# Neural-network predictions for real and hypothetical materials (not simulated directly)

ML-r2SCAN run on Al6CON4 (P21) finished: hole mass (along c) = 2.59 m_e
ML-r2SCAN+rVV10 shifted to the HSE06 gap run on Cs₆CaCl₈ (No. 148) finished: refractive index at long wavelengths = 1.61
ML-r2SCAN run on thortveitite-type copper(II) pyroarsenate finished: mean sound speed = 3.14 km/s
ML-r2SCAN run on V₄AgGaS₂ (No. 194) finished: magnetisation = 0.004 T
ML-r2SCAN+rVV10 run on osmium(0001) bonded to potassium chloride (110) (rock salt type) finished: spacing = 2.63 Å
ML-r2SCAN run on Pd₃Pt₂₀Au₂ (No. 83) finished: mean sound speed = 1.89 km/s
ML-r2SCAN run on Mg2(BTe3)F (Pnma) finished: hole Frohlich coupling = 1.24
ML-r2SCAN+rVV10 run on Ag₄Br₅ (No. 2) finished: interband ε2 (2 eV) = 0.72
ML-r2SCAN run on RhCo2Pt2 (C2/m) finished: states at Fermi level with spin-orbit coupling = 0.77 per eV per atom
ML-r2SCAN run on V₄MnRu (No. 85) finished: interband ε2 (3 eV) = 26.9
ML-r2SCAN run on CaY₃Al₄Zn₈Pt₄ (No. 115) finished: sunlight absorbed by an opaque piece = 35.4 %
ML-r2SCAN run on Zr₃Te₂S₂ (No. 220) finished: reflectance (550 nm) = 37.7 %
ML-HSE06 run on Al2Zn8Sn7Te4As14S35 (R3m) finished: estimated least direct gap with spin-orbit coupling = 1.63 eV
ML-r2SCAN run on CeDyZrScNb₅ (No. 156) finished: bulk over shear modulus = 3.74
ML-r2SCAN run on MgSc₂Zr₃S₆ (No. 12) finished: transverse sound speed = 3.62 km/s
ML-r2SCAN+U shifted to the HSE06 gap run on YTi₇Si₈O₂₈ (No. 1) finished: birefringence at 589 nm = 0.109
ML-HSE06, on the structure from r2SCAN+U, of the electrons alone, at long wavelengths run on KAlSb₂O₇ (No. 2) finished: birefringence = 0.055
ML-r2SCAN run on ZrNiAuF10 (Pm) finished: distance to the next valence band of its spin = 0.369 eV
ML-r2SCAN run on RbNaOs2O8 (P-3m1) finished: hole density of states mass = 13.7 m_e
ML-r2SCAN run on La₃Y₅Zr₆TaSn (No. 38) finished: unscreened plasma energy of free electrons = 1.90 eV
ML-r2SCAN with HSE06 band edges run on TiNi on Si(001), with segregated As (remark: this method failed a lab check) finished: hole barrier = 0.81 eV
ML-r2SCAN + SOC run on KIn(MoO₄)₂ (No. 2) finished: valence spin splitting coefficient α = 0.0000 eV Å
ML-r2SCAN run on LiCeGa₁₀Sn₃Ir₄ (No. 63) finished: Debye temperature = 299 K
ML-r2SCAN+rVV10 shifted to the HSE06 gap run on C₆H₁₅BaO₁₃Sb₃ (No. 2) finished: birefringence at 589 nm = 0.079